Estimated by a model fitted to DFT

compound	symmetry	system	theory	result
CuAu-type InGaAs2	-	nearest-neighbor pair of a F interstitial and Y at a Ga site, an ordered alloy	estimated HSE06	neutral-state association energy 0.44 eV
theta-Al2O3	C2/m	extra, interstitial Mn atom beside a H atom at an interstitial site	ML-predicted HSE06	binding energy of the pair in charge state -1 0.37 eV
β-Ga2O3	C2/m	extra, interstitial carbon atom paired with an extra, interstitial chromium atom	ML-estimated HSE06	charge-conserving binding energy for C_i(+1) + Cr_i(+1) → C_i–Cr_i(+2) 0.4 eV
monoclinic HfO2	-	B substituting for Hf directly beside a single Zr atom replacing Hf	surrogate HSE06	association energy for B_Hf(+1) + Zr_Hf(0) → B_Hf–Zr_Hf(+1) 0.08 eV
bixbyite In2O3	Ia-3	nearest-neighbor pair of interstitial Cr and substitutional C on the O sublattice	ML-HSE06	binding energy of the neutral pair 1.73 eV
hafnon, HfSiO4	-	nearest-neighbour configuration of one Sn atom in place of a host Si atom and a single Si vacancy	surrogate HSE06	binding energy of the pair in charge state -4 0.25 eV
Ge-I	-	Te on Ge's site next to Zr on Ge's site	ML-predicted HSE06	complex binding energy for total charge 0 0.34 eV
cubic Y2O3	-	Mg on Y's site next to S on O's site	surrogate HSE06	binding energy of the -1 complex 0.77 eV
zinc-blende ZnSe	-	Y_Zn-Se_i pair	ML-estimated HSE06	binding energy (positive if they attract) (Y_Zn(+1) + Se_i(0) + e⁻ → Y_Zn–Se_i(0)) 0.33 eV
cubic GaP	-	single Se atom replacing P next to the B-on-Ga substitution	surrogate HSE06	binding energy (positive if they attract) (between neutral defects) -0.02 eV
wurtzite ZnO	-	nearest-neighbour pair of the V_Zn defect and one Cd atom in place of a host Zn atom	ML-estimated HSE06	charge-conserving binding energy for Cd_Zn(0) + v_Zn(-1) → Cd_Zn–v_Zn(-1) 0.42 eV
hexagonal GaN	-	extra, interstitial Be atom paired with a Ga atom at an interstitial site	ML-predicted HSE06	pair binding energy at total charge +2 0.09 eV
wurtzite AlN	P63mc	boron substituting for aluminum paired with chlorine in place of one nitrogen atom	ML-estimated HSE06	binding energy at E_F = the valence band's top 0.69 eV
m-ZrO2	-	Be on Zr's site next to Be on Zr's site	estimated HSE06	equilibrium binding energy at mid-gap -0.31 eV
4H-SiC	-	nearest-neighbour configuration of the As-on-Si substitution and the Sc_C substitutional defect	surrogate HSE06	charge-conserving binding energy for As_Si(+1) + Sc_C(+1) → As_Si–Sc_C(+2) 0.45 eV
InGaZnO4	P2/m	Al atom occupying an In site paired with Si replacing a Zn atom, an ordered alloy	ML-HSE06	binding energy (positive if they attract) (Al_In(0) + Si_Zn(+2) → Al_In–Si_Zn(+2)) 0.04 eV
rutile SnO2	-	extra N atom between lattice sites adjacent to Re occupying one Sn site	ML-predicted HSE06	energy lowering upon pairing, Re_Sn(+1) + N_i(0) → Re_Sn–N_i(+1) 1.59 eV
hexagonal La2O3	-	C on the O site paired with a Cu_i interstitial	estimated HSE06	binding energy (positive if they attract) (C_O(-2) + Cu_i(+1) → C_O–Cu_i(-1)) 1.36 eV
c-Si	-	Co interstitial paired with a Na atom at an interstitial site	surrogate HSE06	binding energy (positive if they attract) (Co_i(0) + Na_i(+1) + e⁻ → Co_i–Na_i(0)) 0.23 eV
quartz (SiO2)	P3221	Cd_Si-Fe_Si complex	surrogate HSE06	neutral-state association energy 1.33 eV
quartz-type GeO2	-	Al on Ge's site next to Be on Ge's site	ML-predicted HSE06	equilibrium binding energy at the host's own trapped hole's level 1 eV
β-Si3N4	-	B on Si's site next to Zn on Si's site	estimated HSE06	binding energy (positive if they attract) (B_Si(0) + Zn_Si(-1) → B_Si–Zn_Si(-1)) 0.7 eV
antiferrodistortive SrTiO3	-	one B atom in place of a host Sr atom and the Sn-on-Sr substitution on neighbouring sites	ML-HSE06	Fermi-level-dependent binding energy at the host's own trapped hole's level 0.3 eV
2H-WSe2	P63/mmc	Cl on Se's site next to Hf on W's site	ML-estimated HSE06	pair binding energy at total charge -1 1.39 eV
zinc-blende GaAs	-	Cl interstitial beside Cu replacing a Ga atom	ML-predicted HSE06	binding energy for Cu_Ga(-1) + Cl_i(+1) → Cu_Ga–Cl_i(0) 0.87 eV
diamond	-	single Au atom replacing C immediately neighbouring one N atom in an interstitial position	ML-predicted HSE06	energy released by the reaction Au_C(-1) + N_i(0) → Au_C–N_i(-1) 2.99 eV
Hf0.5Zr0.5O2 in hafnia's polar orthorhombic form, with Hf and Zr in alternate (001) planes	-	complex of a Li_Hf substitution and Ta substituting for Zr	estimated HSE06	defect-pair binding energy for Li_Hf(-3) + Ta_Zr(+1) → Li_Hf–Ta_Zr(-2) 0.72 eV
h-BN	P63/mmc	empty B lattice site next to Ga substituting for B	estimated HSE06	fixed-charge binding energy (q = +1) 2.3 eV
rhombohedral LaAlO3	-	nearest-neighbour configuration of a single Zr atom replacing Al and one P atom in place of a host Al atom	ML-predicted HSE06	energy released by the reaction P_Al(-1) + Zr_Al(+1) → P_Al–Zr_Al(0) 0.41 eV
orthorhombic Si2N2O	-	1NN complex of an extra Co atom between lattice sites with Ag on the Si sublattice	ML-HSE06	binding energy (positive if they attract) (Ag_Si(0) + Co_i(+1) → Ag_Si–Co_i(+1)) 2.35 eV